Machine-learned estimates follow: all values approximate what the named method would give, and none is a calculation or measurement. Some random noise has been added.

The ML-predicted r2SCAN data give the relaxed separation energy per unit area for RuAl(110)/aluminium diboride-type ScB2(10-11) with 2.4e14 atoms/cm² of F between film and substrate (remark: not checked against measurements) as 2.1 J/m².
Result for Sn(100)/PdCoO2(01-12) (delafossite structure) with H at 12.6 atoms per nm² between film and substrate (remark: not checked against measurements), ML-predicted r2SCAN level, work of adhesion (energy per area to part the interface into relaxed surfaces, leaving the impurity where the energy is lower): 0.5 J/m2.
The ML-predicted r2SCAN result for the relaxed film-substrate work of separation of In(101) deposited over 7.8 C atoms per square nanometre on Hf-ended HfB2(0001) (aluminium diboride structure) (remark: not checked against measurements) is about 2.4 J/m2.
For the relaxed work of separation for Ru(0001) deposited over O impurities at 3.8e14 cm⁻² on Pd2Si(11-21) (Fe2P structure) (remark: this method has passed no lab check, and failed one on pairs that react), the ML-predicted r2SCAN+rVV10 value is 2.8 J/m².
As for a layer of Bi(0001) on a substrate of Al-ended 211 MAX-type Nb2AlC(0001) with H at 1.57 monolayer coverage sandwiched between them (remark: this method has passed no lab check, and failed one on pairs that react), the interfacial work of separation (both surfaces relaxed, impurity retained by the one that binds it more strongly) with ML-predicted r2SCAN+rVV10 comes out at about 0.90 J/m2.
The ML-predicted r2SCAN result for the relaxed adhesion energy (work per area to split the interface, minimized over which surface keeps the impurity) of SrO(001) (rock salt structure) covered first with P at 9.8 atoms per nm² and then with Cu3Au(111) (remark: not checked against measurements) is 0.7 J/m².
Entry for the Al(001)/rock salt-type MgO(001) junction incorporating 2.5 atoms/nm² of O (remark: not checked against measurements): ML-predicted r2SCAN relaxed adhesion energy (work per area to split the interface, minimized over which surface keeps the impurity) = about 0.8 J/m2.
Evaluating the separation energy per unit area (after relaxation, impurity kept on the side that minimizes the energy) for Ru-ended RuSi(111) (caesium chloride structure) covered first with 10.2 atoms/nm² of Cl and then with TiN(001) (remark: not checked against measurements) with ML-predicted r2SCAN gives 0.8 J/m².
If ML-predicted r2SCAN+rVV10 is used for the Cu(001)/rutile-type MgF2(110) stack with F at a coverage of 2/3 ML between the layers (remark: this method failed a lab check: a work of adhesion's change between two substrates), the resulting work of separation (relaxed separated slabs minus the joined interface, per unit area, with the impurity on its preferred side) is 0.6 J/m².
Result for B-ended AlB2(0001) (aluminium diboride structure) covered first with 6.4e14 O atoms per square centimetre and then with Al(001) (remark: this method has passed no lab check, and failed one on pairs that react), ML-predicted r2SCAN+rVV10 level, relaxed film-substrate work of separation: about 1.57 J/m2.
In the case of Na(110) on TaB(111) (CrB structure) with F at a coverage of 1.40 ML trapped beneath the film (remark: not checked against measurements), the work of adhesion (energy per area to part the interface into relaxed surfaces, leaving the impurity where the energy is lower) from ML-predicted r2SCAN is 0.7 J/m2.
The ML-predicted r2SCAN+rVV10 value of the relaxed work of separation (cost per unit area of detaching the film, with the impurity on the more favourable face) for rock salt-type TiN(001) coated with Mg(0001), with 5.1e14 atoms/cm² of B at the boundary (remark: this method has passed no lab check, and failed one on pairs that react) is 1.6 J/m2.
The ML-predicted r2SCAN+rVV10 result for the interfacial work of separation (both surfaces relaxed, impurity retained by the one that binds it more strongly) of the Ta(110)-on-fluorite-type SrF2(111) interface carrying 10.4 atoms/nm² of Cr (remark: this method failed a lab check: a work of adhesion's change between two substrates) is 0.8 J/m2.
In ML-predicted r2SCAN+rVV10, the relaxed work of separation (cost per unit area of detaching the film, with the impurity on the more favourable face) associated with the Pt(111)/YF3(010) (β-YF3 structure) stack with Cr at 0.33 monolayer coverage between the layers (remark: this method failed a lab check: a work of adhesion's change between two substrates) is 0.55 J/m².
If ML-predicted r2SCAN is used for W(110) on B-ended CuAl2-type Mo2B(001) with 1.3e15 Mn atoms per square centimetre between them (remark: not checked against measurements), the resulting interfacial work of separation (both surfaces relaxed, impurity retained by the one that binds it more strongly) is 5.4 J/m2.
Note that the ML-predicted r2SCAN+rVV10 work of separation for the interface between Au(111) and SrO-ended cubic perovskite-type SrTiO3(001) containing H at an areal density of 3.3 nm^-2 (remark: this method failed a lab check: a work of adhesion's change between two substrates) is 0.9 J/m².
For the TiN(001)/molybdenum disilicide-type WSi2(001) junction incorporating 4.9e14 atoms/cm² of O (remark: not checked against measurements), the relaxed work of separation (impurity left on the energetically preferred surface) expected from ML-predicted r2SCAN is about 1.5 J/m2.
ML-predicted r2SCAN relaxed interfacial work of separation for an overlayer of Ni(001) on X2 oxyorthosilicate-type Y2SiO5(001) with 4.1 atoms/nm² of S at the buried interface (remark: not checked against measurements): 0.5 J/m².
